Estimates, from a fitted model

ML-estimated band gap [eV]:
C10H8O4.5Rh0.5 (P-1, #2) 2.5
Rb2Sr2W3O12 4.2
Tb2ErIO4 (P4/mmm) 4.2
Mg0.5Mn0.5GeN2 2.8
ZnFeS3O8 3.2
Na2PtS1.96Se0.04 1.5
SmZnAs0.8Sb0.2O 1.6
BaCa2WO6 3.7
Ba2V3.98Sb0.02Te3O18 2.5
CuOSY (P4/nmm, #129) 3.0
Ca3ZnBi0.9S0.1O6 3.3
YVTe2S8 1.3
Cs4SnI6 (R-3c, #167) 3.1
Zn0.7Cd0.3Ga2SeS3 3.2
RbZrCuTe0.45Se2.55 0.80
K2NbCl7 2.8